Values estimated by a neural network for possibly hypothetical materials:

At the ML-RPBE level, the (100) surface of NaTmTe2 (Fd-3m) shows an energy of hydrogen adsorption with the revised Perdew–Burke–Ernzerhof (RPBE) functional of 1.31 eV.